Surrogate-model predictions for materials that may not exist (not first-principles results):

With ML-r²SCAN, we obtain for In1 Mg2 N1 [P6$_{3}$/mmc] a real dielectric function ε$_{1}$(633 nm) of -8.1.
With ML-r²SCAN, we obtain for NiPd3Rh8W4 [Pmma] a real dielectric function ε$_{1}$(633 nm) of -2.5.
Calculations on La2CoAu2 [C2/m] with ML-r²SCAN yield a real dielectric function ε$_{1}$(633 nm) of -4.5.
With ML-r²SCAN, we obtain for Zr4AuC2O [P-6m2] a real dielectric function ε$_{1}$(633 nm) of -1.7.